Machine-learning estimates for known or invented materials.

Crystal, Theory, Remark, W_sep [J m-2]
cubic Nb(110)/monoclinic NbSb2(001) interface, ML-r²SCAN+rVV10, this method failed a lab check, 3.66
"Cmc21 Bi2GeO5(110) on Fm-3m Au(111), fit 3", ML-r²SCAN+rVV10, this method failed a lab check, 0.75
"tetragonal ZrO2(001)/trigonal BaMg2Bi2(0001) interface, coincidence cell 2", ML-r²SCAN+rVV10, this method failed a lab check, 0.82
cubic Pt(111)/cubic BaTe(100) interface, ML-r²SCAN+rVV10, this method failed a lab check, 1.59
cubic KBr(100)/cubic AlAs(110) interface, ML-r²SCAN+rVV10, this method failed a lab check, 0.20
"rhombohedral AlF3(10-14)/tetragonal CuGaS2(101) interface, coincidence cell 2", ML-r²SCAN+rVV10, this method failed a lab check, 0.64
W(100) [Im-3m]/cubic BaO(100) interface, ML-r²SCAN+rVV10, this method failed a lab check, 1.65
orthorhombic InI(001)/rhombohedral NaLuS2(0001) interface, ML-r²SCAN+rVV10, this method failed a lab check, 0.52
rhombohedral Sb(01-15)/orthorhombic SrZrO3(010) interface, ML-r²SCAN+rVV10, this method failed a lab check, 0.44
tetragonal Ni3P(110)/monoclinic TaAs2(100) interface, ML-r²SCAN+rVV10, this method failed a lab check, 2.43
Fm-3m Li3Sb(110) on R-3m Ba3P2O8(0001), ML-r²SCAN+rVV10, this method failed a lab check, 0.58
orthorhombic Na2S5(110)/trigonal Ge2Sb2Te5(0001) interface, ML-r²SCAN+rVV10, this method failed a lab check, 0.22